# Estimates from a network trained on simulations (not first-principles results)

ML-r2SCAN+rVV10 with HSE06 band edges gives Na (110) deposited on TiO₂ (101) (anatase type) an electron injection barrier of -0.08 eV. ML-r2SCAN+rVV10 with HSE06 band edges gives Ga(010) on SnO2(101) (rutile structure) an electron injection barrier of -0.28 eV. ML-r2SCAN+rVV10 with HSE06 band edges gives Cu (001) deposited on orthorhombic perovskite-structured LaInO₃ (001) an electron injection barrier of 1.54 eV. ML-r2SCAN+rVV10 with HSE06 band edges gives Pd (111) deposited on rock salt-structured SrO (001) an electron injection barrier of 2.85 eV. ML-r2SCAN+rVV10 with HSE06 band edges predicts that Ti (0001) deposited on ZrO₂ (001) (baddeleyite type) has an electron injection barrier of 0.83 eV. ML-r2SCAN+rVV10 with HSE06 band edges gives Pt₃Sn (111) deposited on ZrO2-ended cubic perovskite-structured BaZrO₃ (001) an electron injection barrier of 2.29 eV. ML-r2SCAN+rVV10 with HSE06 band edges gives TiN(001) on HfO2(210) (polar orthorhombic hafnia structure) an electron injection barrier of 1.79 eV. ML-r2SCAN+rVV10 with HSE06 band edges predicts that Cu₃Au (111) deposited on orthorhombic perovskite-structured NaTaO₃ (010) has an electron injection barrier of 0.69 eV. ML-r2SCAN+rVV10 with HSE06 band edges gives Ag (111) deposited on wolframite-structured MgWO₄ (1̄11) an electron injection barrier of 0.63 eV. ML-r2SCAN+rVV10 with HSE06 band edges gives Cu (001) deposited on thortveitite-structured Y₂Si₂O₇ (110) an electron injection barrier of 2.38 eV. ML-r2SCAN+rVV10 with HSE06 band edges predicts that Pt3Sn(111) on LaInO3(100) (orthorhombic perovskite structure) has an electron injection barrier of 2.03 eV. ML-r2SCAN+rVV10 with HSE06 band edges gives Bi (0001) deposited on X1 oxyorthosilicate-structured La₂SiO₅ (100) an electron injection barrier of 3.34 eV. ML-r2SCAN+rVV10 with HSE06 band edges predicts that Co (0001) deposited on fluorite-structured BaF₂ (111) has an electron injection barrier of 3.29 eV. ML-r2SCAN+rVV10 with HSE06 band edges gives Ce (111) deposited on Li-ended γ-LiAlO2-structured LiAlO₂ (101) an electron injection barrier of 1.35 eV. ML-r2SCAN+rVV10 with HSE06 band edges predicts that Sr (111) deposited on orthorhombic perovskite-structured NaTaO₃ (010) has an electron injection barrier of -0.08 eV. ML-r2SCAN+rVV10 with HSE06 band edges gives RuAl (110) deposited on zircon-structured HfSiO₄ (100) an electron injection barrier of 2.71 eV. ML-r2SCAN+rVV10 with HSE06 band edges gives In (101) deposited on rock salt-structured KCl (001) an electron injection barrier of 2.68 eV. ML-r2SCAN+rVV10 with HSE06 band edges gives Cu (111) deposited on orthorhombic perovskite-structured LaScO₃ (100) an electron injection barrier of 2.44 eV. ML-r2SCAN+rVV10 with HSE06 band edges gives Au(001) on ThO2(110) (fluorite structure) an electron injection barrier of 4.01 eV. ML-r2SCAN+rVV10 with HSE06 band edges predicts that Zn (0001) deposited on wurtzite-structured GaN (112̄0) has an electron injection barrier of 1.09 eV. ML-r2SCAN+rVV10 with HSE06 band edges gives Pd (001) deposited on rock salt-structured CaO (110) an electron injection barrier of 2.76 eV. ML-r2SCAN+rVV10 with HSE06 band edges gives TiN (001) deposited on rock salt-structured KCl (110) an electron injection barrier of 1.60 eV. ML-r2SCAN+rVV10 with HSE06 band edges gives Ir(111) on PbF2(111) (fluorite structure) an electron injection barrier of 2.92 eV. ML-r2SCAN+rVV10 with HSE06 band edges predicts that In (101) deposited on orthorhombic perovskite-structured YAlO₃ (010) has an electron injection barrier of 3.52 eV.